crystal; symmetry; case; functional; remark; result
PbSn0.75Ti0.25O3/SrSnO3 on LaScO3(001); -; -; an ML model of a dielectric-dependent hybrid + SOC; this method failed a lab check; VBO (PbSn0.75Ti0.25O3 − SrSnO3) 1.2 eV
AgCu3S2; #72; (110) surface; ML-r2SCAN+rVV10; -; ionization potential 5.3 eV
B3HoS11Se5W3; #15; -; ML-r2SCAN+rVV10; without LO-TO splitting; top zone-centre optical mode 820 1/cm
beta-eucryptite (AlLiO4Si); #181; -; ML-DFT-r2SCAN; without LO-TO splitting; top zone-centre optical mode 1107 1/cm
Si0.9375Sn0.0625/Si0.875Ge0.125 on GaAs(110); -; -; ML-HSE06 + SOC; this method failed a lab check; VBO (Si0.9375Sn0.0625 − Si0.875Ge0.125) 0.0 eV
AuSi on amorphous ZrO2; -; -; ML-DFT-r2SCAN; a learned potential made the glass; rigid work of separation 1.7 J/m2
lithium cobaltate; #131; (101) surface; ML-r2SCAN+U; -; ionization potential 4.9 eV
TiGe2/BP(110); -; -; ML-DFT-r2SCAN; -; areal energy density of the interface 1.5 J/m2
GaGeTeY; #164; -; ML-DFT-r2SCAN; -; room-temperature resistivity 126 μΩ·cm
ScAl3C3(0001) on top of CdCN2(01-12); -; -; ML-r2SCAN+rVV10 with HSE06 band edges; -; VBO (ScAl3C3 − CdCN2) 2.3 eV
Si4Ge3Se14; P-4n2; temperature: 300; ML-r2SCAN+rVV10; -; mean κ_lat at 300 K with no phonon–isotope scattering (r2SCAN phonon BTE) 1.5 W/(m·K)
BeS4Zn3; #160; -; ML-r2SCAN+rVV10, quasi-harmonic to first order; -; r²SCAN orientation-averaged coefficient of linear thermal expansion at 300 K 7 10⁻⁶/K